Estimated by a model fitted to DFT

quartz (SiO2) (space group P3_221, No. 154), Mg_Si-C_i complex / estimated hybrid DFT (HSE06) / binding energy (neutral pair from neutral constituents, isolated defects minus complex) 5.39 eV
CdTe, I_Te-Be_i complex / ML-estimated hybrid DFT (HSE06) / binding energy ((I_Te-Be_i)^• from I_Te^• + Be_i^×, isolated defects minus complex) 0.27 eV
ZrHfO4 (space group Pc, No. 7), Mg_Hf-Mg_Zr complex, alloy with ordered site occupancy / ML-estimated hybrid DFT (HSE06) / binding energy ((Mg_Hf-Mg_Zr)′′ from Mg_Hf′′ + Mg_Zr^×, isolated defects minus complex) 0.83 eV
monoclinic ZrO2 (space group P2_1/c, No. 14), In_Zr-Li_Zr complex / ML-estimated hybrid DFT (HSE06) / binding energy ((In_Zr-Li_Zr)^× from In_Zr′ + Li_Zr^•, isolated defects minus complex) 0.86 eV
wurtzite BeO (space group P6_3mc, No. 186), Lu_Be-W_Be complex / surrogate hybrid DFT (HSE06) / binding energy ((Lu_Be-W_Be)^• from Lu_Be^• + W_Be^×, isolated defects minus complex) 0.54 eV
zinc-blende SiGe (space group F-43m, No. 216), Pt_Si-O_i complex, alloy with ordered site occupancy / surrogate hybrid DFT (HSE06) / binding energy ((Pt_Si-O_i)′ from Pt_Si′ + O_i^×, isolated defects minus complex) 0.39 eV
alpha-Al2O3, La_Al-Ta_Al complex / estimated hybrid DFT (HSE06) / binding energy ((La_Al-Ta_Al)^••• from La_Al^• + Ta_Al^••, isolated defects minus complex) -0.25 eV
HfSiO4 (space group I41/amd), C on Si's site next to a vacancy of O / estimated hybrid DFT (HSE06) / binding energy ((C_Si-Va_O)′′′′ from C_Si′′ + Va_O′′, isolated defects minus complex) 0.7 eV
wurtzite GaN (space group P63mc), Si on Ga's site next to interstitial Be / estimated hybrid DFT (HSE06) / binding energy ((Si_Ga-Be_i)^••• from Si_Ga^• + Be_i^••, isolated defects minus complex) -0.97 eV
Cu2O (space group Pn-3m), Ge on Cu's site next to interstitial C / surrogate hybrid DFT (HSE06) / binding energy (neutral pair from neutral constituents, isolated defects minus complex) 1.52 eV
Si, Co_i-Cr_i complex / ML-predicted hybrid DFT (HSE06) / binding energy ((Co_i-Cr_i)^× from Co_i^× + Cr_i^×, isolated defects minus complex) 0.58 eV
ferroelectric orthorhombic HfO2, Mg_Hf-S_O complex / ML-hybrid DFT (HSE06) / binding energy ((Mg_Hf-S_O)′′ from Mg_Hf′′ + S_O^×, isolated defects minus complex) 0.57 eV